Estimates for ideal, clean interfaces

* rhombohedral PdCoO₂(011̄2) on trigonal Ti₆O(0001): ML-predicted r2SCAN+rVV10 work of interfacial separation 5.11 J/m²
* hexagonal Ti₂GaN(0001) on monoclinic Sr₂B₂O₅(101): ML-predicted r2SCAN+rVV10 (remark: this method failed a lab check: work of separation) work of interfacial separation 0.63 J/m²
* Si-ended V₃Si(111) (A15 structure)–W(110) interface: ML-predicted r2SCAN+rVV10 (remark: this method has passed no lab check, and failed one on pairs that react) work of separation (WoS) 4.68 J/m²
* I4/mcm TiSb2(110) on P63/mmc Lu(0001): ML-predicted r2SCAN+rVV10 work of interfacial separation 2.73 J/m²
* monoclinic Ni₃Sn₄(100) on cubic Fe₃Si(100): ML-predicted r2SCAN+rVV10 work of interfacial separation 3.87 J/m²
* cubic ScPt₃(110) on orthorhombic SrIn₂O₄(001): ML-predicted r2SCAN+rVV10 (remark: this method failed a lab check: work of separation) work of interfacial separation 1.9 J/m²
* hexagonal Sr(0001) on rhombohedral MnTiO₃(0001): ML-predicted r2SCAN+rVV10 (remark: this method failed a lab check: work of separation) work of interfacial separation 1.72 J/m²
* hexagonal Ti₃Al(0001) on cubic BaMoO₃(111): ML-predicted r2SCAN+rVV10 work of interfacial separation 3.22 J/m²
* monoclinic TaAs₂(201̄) on trigonal CaMg₂Bi₂(101̄1): ML-predicted r2SCAN+rVV10 (remark: this method failed a lab check: work of separation) work of interfacial separation 0.8 J/m²
* orthorhombic Ir₂Si(001) on rhombohedral InF₃(011̄2): ML-predicted r2SCAN+rVV10 (remark: this method failed a lab check: work of separation) work of interfacial separation 0.91 J/m²
* N-ended TaN(112̄1) (ε-TaN structure)–Sc(0001) interface: ML-predicted r2SCAN+rVV10 (remark: this method has passed no lab check, and failed one on pairs that react) work of separation (WoS) 4.47 J/m²
* hexagonal InN(101̄0) on orthorhombic CsS(011): ML-predicted r2SCAN+rVV10 work of interfacial separation 0.77 J/m²
* Ccce AuSn4(110) on Pm-3m NbO(100): ML-predicted r2SCAN+rVV10 work of interfacial separation 2.43 J/m²
* Fm-3m LaBi(100) on P42/mnm NiF2(100): ML-predicted r2SCAN+rVV10 (remark: this method failed a lab check: work of separation) work of interfacial separation 0.92 J/m²
* hexagonal Na₃Sb(101̄0) on tetragonal ZnSb₂O₆(101): ML-predicted r2SCAN+rVV10 work of interfacial separation 1.33 J/m²
* hexagonal NbN(101̄2) on hexagonal VB₂(101̄2): ML-predicted r2SCAN+rVV10 work of interfacial separation 6.8 J/m²
* cubic KMgH₃(110) on cubic SrZrO₃(110): ML-predicted r2SCAN+rVV10 work of interfacial separation 2 J/m²
* cubic Cu(111) on orthorhombic Ag₃Sn(100): ML-predicted r2SCAN+rVV10 work of interfacial separation 2.35 J/m²
* hexagonal Dy(0001) on tetragonal ThSiO₄(100): ML-predicted r2SCAN+rVV10 (remark: this method failed a lab check: work of separation) work of interfacial separation 1.83 J/m²
* cubic Mo(100) on tetragonal Mo₅Si₃(100): ML-predicted r2SCAN+rVV10 work of interfacial separation 4.9 J/m²
* cubic LiGa(111) on hexagonal K₃As(0001): ML-predicted r2SCAN+rVV10 (remark: this method failed a lab check: work of separation) work of interfacial separation 0.62 J/m²
* monoclinic Pd₇Se₂(001) on orthorhombic Gd₃GaO₆(110): ML-predicted r2SCAN+rVV10 (remark: this method failed a lab check: work of separation) work of interfacial separation 1.22 J/m²
* cubic Fe₃Si(110) on hexagonal WN(101̄0): ML-predicted r2SCAN+rVV10 work of interfacial separation 2.9 J/m²
* hexagonal WSe₂(0001) on cubic GaSb(111)B: ML-predicted r2SCAN+rVV10 work of interfacial separation 0.29 J/m²